Estimated by a model fitted to DFT

formula & theory & remark & work of separation (WoS) [J/m²] \\
\hline
cubic PbF$_2$(111)/cubic GaAs(110) interface & ML-r²SCAN+rVV10 & - & 0.61 \\
I4/mmm Mn2Au(110) on Pbam Ru5Si3(100) & ML-r²SCAN+rVV10 & - & 3.52 \\
cubic Cs(100)/hexagonal Ti$_3$SiC$_2$(10-12) interface & ML-r²SCAN+rVV10 & - & 0.92 \\
tetragonal W$_5$Si$_3$(101)/cubic ScPt$_3$(111) interface & ML-r²SCAN+rVV10 & - & 4.23 \\
hexagonal Ho(10-10)/hexagonal NiSb(10-11) interface & ML-r²SCAN+rVV10 & - & 3.35 \\
P-3m1 PtSe2(0001) on P6222 TaGe2(0001) & ML-r²SCAN+rVV10 & - & 1 \\
orthorhombic ZrSi(001)/cubic K(111) interface & ML-r²SCAN+rVV10 & - & 0.72 \\
P63/mmc Sr(10-10) on Pmc21 AlInN2(010) [wurtzite (10-10)] & ML-r²SCAN+rVV10 & this method failed a lab check: work of separation & 2.16 \\